Approximate values from a learned model (not calculations):

ML-r2SCAN run on Ag2O4S [#58], V(O)[0], O-rich finished: formation energy = 2.3 eV
ML-r2SCAN run on CsBi10Pd35Ru12Rh8 [Immm] finished: estimated band gap = 0.0 eV
ML-r2SCAN+rVV10 run on Nb2O5-HfO2-Ta2O5 glass (34 mol% Nb2O5 and 2 mol% Ta2O5, balance HfO2) (remark: a learned potential made the glass) finished: formation energy = -3.2 eV/atom
ML-HSE06 run on Mg3P2 [#164], (01-12) surface, from the bulk band edges finished: ionization potential = 4.7 eV
ML-r2SCAN run on VAg/a-ZrO2 stack (remark: a learned potential made the glass; this method failed a lab check) finished: effective work function = 3.9 eV
ML-r2SCAN with hybrid band edges run on 1L WS2 covered by a-Si0.7In0.3O1.85 (remark: a learned potential made the glass; this method failed a lab check) finished: electron barrier = 0.5 eV
ML-r2SCAN run on Cd2I2Po [#166] finished: electronic permittivity by r2SCAN = 7.2
ML-HSE06 run on Rb2HgCd2Te4 [Ibam] finished: formation energy = -0.8 eV/atom
ML-r2SCAN run on Ga6Pd11 [#115], (102) surface finished: surface energy = 1.4 J/m2
ML-r2SCAN run on La2Pd4Sn3Zn [#115] finished: formation energy = -0.8 eV/atom
ML-r2SCAN+rVV10 run on amorphous Ge37Si18Te45 (remark: a learned potential made the glass) finished: formation energy = 0.1 eV/atom
ML-r2SCANh run on HfO5Y2 [#12] finished: formation energy = -3.9 eV/atom
ML-r2SCAN run on Er3Mo2Se [#71], (010) surface finished: surface energy = 1.0 J/m2
ML-r2SCAN run on K2O2Sr [#164] finished: electronic permittivity by r2SCAN = 3.1
ML-r2SCAN+rVV10 run on AlB2-type YSi2(11-20)/TiC(100) (remark: this method failed a lab check) finished: work of separation = 1.8 J/m²
ML-r2SCAN+rVV10 with HSE06 band edges run on Rb2S(110) contacted by TaN(11-20) (P-6m2) (remark: this method failed a lab check) finished: electron barrier = 0.3 eV
ML-r2SCAN+rVV10 run on F-43m NbRuSb(110) on P-3m1 Co2AlSi2(0001) (remark: this method failed a lab check) finished: work of separation = 3.0 J/m²
ML-r2SCAN with hybrid band edges run on amorphous Ca0.6Sr0.4O1 on monolayer MoS2 (remark: a learned potential made the glass; this method failed a lab check) finished: electron barrier = 3.0 eV
ML-HSE06 run on AgCaSb [#62], Pm(Ca) (remark: further charges may be stable; 4f levels left out) finished: transition level above valence band (+1/0) = 0.3 eV
ML-r2SCAN+rVV10 and PBEsol+U run on B2Cu2HgRuSe4Te2 [#13] finished: electronic permittivity = 15
ML-r2SCAN run on C2Ru5ScZr2 [#127] finished: formation energy = -0.5 eV/atom
ML-r2SCAN+rVV10 run on BaIr2O5 [P-1] finished: estimated band gap = 0.0 eV
ML-HSE06 run on CoTi(MoO4)3 [Cc] finished: electronic permittivity = 3.8
ML-r2SCAN+U run on O6PtSrTe [#163] (remark: without LO-TO splitting) finished: highest zone-center phonon = 690 cm-1